Estimates, from a fitted model

Columns: ML-estimated band gap [eV]; ML-estimated formation enthalpy [eV atom⁻¹]; ML-estimated Debye temperature Θ_D [K]; ML-estimated highest optical mode frequency [cm⁻¹]; ML-estimated volume per atom [Å³/atom]
erbium yttrium sulfide (Er<sub>1.95</sub>Y<sub>0.05</sub>S<sub>3</sub>): 2.65 -2.33 280 342 23.0
Gd<sub>2</sub>H<sub>2</sub>OsO<sub>6</sub>: 1.37 -2.34 362 1662 11.44
Zr<sub>1.8</sub>Sb<sub>0.2</sub>N<sub>3.03</sub>O<sub>0.12</sub>: 2.01 -1.47 545 823 11.94
LiFeH<sub>4</sub>C<sub>2</sub>O<sub>6</sub>F: 3.27 -1.43 412 3002 9.86
Sr3Se4: 1.89 -1.93 226 201 29.1
Pnma Ba0.98Cu0.02BiBO4: 2.97 -2.41 280 1367 15.09
hafnium cobalt rhodium antimonide (HfCo<sub>0.9</sub>Rh<sub>0.1</sub>Sb): 0.94 -0.74 337 253 18.46
sodium copper indium sulfide (Na<sub>0.25</sub>Cu<sub>0.75</sub>In<sub>5</sub>S<sub>8</sub>): 1.63 -0.73 252 365 22.5